Learned estimates of DFT results for real and hypothetical materials (not simulated directly)

Calculations on Au with Ni in solid solution (600 K) with ML-DFT-r2SCAN yield a ΔG_seg (bulk → GB) of -0.17 eV.

Calculations on Al with Cl in solid solution (650 K) with ML-DFT-r2SCAN yield a ΔG_seg (bulk → GB) of -1.41 eV.